{"compound": "Mn9Co7", "space_group": "Pm-3m", "method": "ML-r2SCAN meta-GGA", "mean interband ε″ (800–2500 nm)": 31}
{"compound": "LaCuZn2Al", "space_group": "Imm2", "method": "ML-r2SCAN meta-GGA", "mean interband ε″ (800–2500 nm)": 36}
{"compound": "Sc3Cu2Ag3", "space_group": "P-62m", "method": "ML-r2SCAN meta-GGA", "mean interband ε″ (800–2500 nm)": 38}
{"compound": "TaCo2", "space_group": "Cmmm", "method": "ML-r2SCAN meta-GGA", "mean interband ε″ (800–2500 nm)": 39}
{"compound": "ZrAl5Ru4W4", "space_group": "Pmmm", "method": "ML-r2SCAN meta-GGA", "mean interband ε″ (800–2500 nm)": 31}
{"compound": "MgZn3In5Rh", "space_group": "C2/m", "method": "ML-r2SCAN meta-GGA", "mean interband ε″ (800–2500 nm)": 65}
{"compound": "Zr8In2H3N3", "space_group": "R-3m", "method": "ML-r2SCAN meta-GGA", "mean interband ε″ (800–2500 nm)": 38}
{"compound": "LaZn2GeN", "space_group": "Cmcm", "method": "ML-r2SCAN meta-GGA", "mean interband ε″ (800–2500 nm)": 16}
{"compound": "Cr2RuN", "space_group": "R3m", "method": "ML-r2SCAN meta-GGA", "mean interband ε″ (800–2500 nm)": 56}
{"compound": "Ca2Al2Ge", "space_group": "C2/m", "method": "ML-r2SCAN meta-GGA", "mean interband ε″ (800–2500 nm)": 20}
{"compound": "Ru3Ni2Ga", "space_group": "Fd-3m", "method": "ML-r2SCAN meta-GGA", "mean interband ε″ (800–2500 nm)": 81}
{"compound": "ZrMnAl6In6Ir2", "space_group": "Fddd", "method": "ML-r2SCAN meta-GGA", "mean interband ε″ (800–2500 nm)": 39}
{"compound": "Zr3In7CoSi3Ag3Bi3", "space_group": "Cmm2", "method": "ML-r2SCAN meta-GGA", "mean interband ε″ (800–2500 nm)": 48}
{"compound": "LaFeAgP2", "space_group": "P4/nmm", "method": "ML-r2SCAN meta-GGA", "mean interband ε″ (800–2500 nm)": 21}
{"compound": "Ca3Cu4S4", "space_group": "Immm", "method": "ML-r2SCAN meta-GGA", "mean interband ε″ (800–2500 nm)": 5}
{"compound": "La2AgSi2", "space_group": "C2/m", "method": "ML-r2SCAN meta-GGA", "mean interband ε″ (800–2500 nm)": 23}
{"compound": "TiTaS4", "space_group": "P2/m", "method": "ML-r²SCAN+rVV10", "mean interband ε″ (800–2500 nm)": 4}
{"compound": "Sc4ZrRh", "space_group": "P4/mmm", "method": "ML-r2SCAN meta-GGA", "mean interband ε″ (800–2500 nm)": 40}
{"compound": "La3Al2", "space_group": "Cmmm", "method": "ML-r2SCAN meta-GGA", "mean interband ε″ (800–2500 nm)": 44}
{"compound": "Ag12InAl3", "space_group": "P4/mmm", "method": "ML-r2SCAN meta-GGA", "mean interband ε″ (800–2500 nm)": 16}
{"compound": "SrIrAl5", "space_group": "P4/mmm", "method": "ML-r2SCAN meta-GGA", "mean interband ε″ (800–2500 nm)": 27}
{"compound": "Zr4SnSiC2", "space_group": "P-6m2", "method": "ML-r2SCAN meta-GGA", "mean interband ε″ (800–2500 nm)": 25}
{"compound": "LaIr8P2", "space_group": "C2/m", "method": "ML-r2SCAN meta-GGA", "mean interband ε″ (800–2500 nm)": 55}
{"compound": "Ba3Ge2N2", "space_group": "P21/m", "method": "ML-r2SCAN meta-GGA", "mean interband ε″ (800–2500 nm)": 3}